Estimates, from a fitted model

# ML-estimated band-gap energy [electronvolts]; ML-estimated volume per atom [Å³/atom]; ML-estimated melting point [kelvin]
KCl0.95O0.05 | 7.5 30.6 969
Bi1.88La0.12O3 | 3.0 16.48 1214
Co0.55Ni0.45TiO3 | 2.3 10.26 1775
BaCu2Ge0.41Sn0.59Te4 | 0.75 30.3 1039
Pna21 Se0.96Os0.04O3 | 3.0 14.80 474
In2Se0.02S2.98 | 2.1 23.2 1277
Gd10S14O | 2.7 21.8 1882
Al0.53In0.47As0.75Sb0.25 | 1.3 26.3 1243
CdO0.57Te0.43 | 0.9 21.1 1227
Rb3Ag3Bi2Se2S4 | 1.4 27.3 1008
Ta2Sn3Se8 | 0.9 25.3 1177
Hg2PbO4 | 1.8 15.14 986
Cs2AgBr2Cl | 3.8 36.7 692
Sr3W2O9 | 3.9 13.16 1749
Li3FeO8 | 1.9 10.12 669
AgPr(CO3)2 | 4.1 12.41 1154
K2Ti2Ag4P8O27 | 2.8 13.51 1126
Tl0.8Li3.2PbSe3 | 1.3 22.7 1030
Zn(NOS)2 | 3.5 16.09 564
BaNa4Ti2Te6O21 | 3.3 14.36 1169
Si(SO3)2 | 6.8 13.46 594
Sn0.92Mn0.08Se | 0.75 26.6 971
Sr2CuIO2 | 3.2 24.0 1547
Li3Tl2Ga2HS5 | 2.6 20.2 897
AuNa5Te8 | 0.9 31.6 728
LiGa0.9In0.1Te2 | 2.0 29.4 944
Rb3TeHO4 | 4.1 20.2 878
CeErSe3 | 1.1 25.9 1815
SbO2F | 3.6 12.45 1185
P3_221 Mg0.03Hg0.97S | 2.1 23.7 852
Ba3PrInS6 | 2.8 26.9 1640
KTlSe2 | 1.7 29.0 869